Machine-learning estimates (not calculations)

Task: estimate the ML-r²SCAN with HSE06 band edges result for Hf3Ge2 on Si(110), with segregated Hf (remark: this method failed a lab check).
Answer: electron barrier 0.3 eV

Q: What does ML-r²SCAN with HSE06 band edges give for the AuIn₂/BAs(110) contact (remark: this method failed a lab check)?
A: The electron barrier is 1.5 eV.

Task: estimate the ML-r²SCAN with HSE06 band edges result for the YB₁₂/Ge(001) contact (remark: this method failed a lab check).
Answer: electron barrier 0.5 eV

Q: What does ML-r²SCAN with HSE06 band edges give for Nb5Te4 on Si(001), with segregated Zr (remark: this method failed a lab check)?
A: The electron barrier is 0.4 eV.

Task: estimate the ML-r²SCAN with HSE06 band edges result for the Rh₃Se₈/InAlAs₂(110) contact (remark: this method failed a lab check).
Answer: electron barrier 0.6 eV

Q: What does ML-r²SCAN with HSE06 band edges give for Hf2Cu on 4H-SiC(0001) (remark: this method failed a lab check)?
A: The electron barrier is 1.2 eV.

Q: What does ML-r²SCAN with HSE06 band edges give for the CoSi₂/ZnO(101̄0) contact (remark: this method failed a lab check)?
A: The electron barrier is -0.2 eV.

Q: What does ML-r²SCAN with HSE06 band edges give for the AuIn₂/3C-SiC(001) contact (remark: this method failed a lab check)?
A: The electron barrier is 0.5 eV.

Task: estimate the ML-r²SCAN with HSE06 band edges result for the Ti/4H-SiC(0001) contact (remark: this method failed a lab check).
Answer: electron barrier 1.2 eV

Q: What does ML-r²SCAN with HSE06 band edges give for Ta2Si on β-Ga2O3(-201) (remark: this method failed a lab check)?
A: The electron barrier is -0.2 eV.

Q: What does ML-r²SCAN with HSE06 band edges give for the TaPd₃/InAs(001) contact (remark: this method failed a lab check)?
A: The electron barrier is -0.3 eV.

Task: estimate the ML-r²SCAN with HSE06 band edges result for the Mg₂Cu/ZnTe(110) contact (remark: this method failed a lab check).
Answer: electron barrier 0.9 eV